Estimates, from a fitted model

Likewise, Ga₆Rh₇ intermetallic possesses an ML-estimated Young's modulus of 170 GPa.
The standard ML-estimated elastic modulus E of Co₃Nd₂Sb₃Te₉ is 40.2 GPa.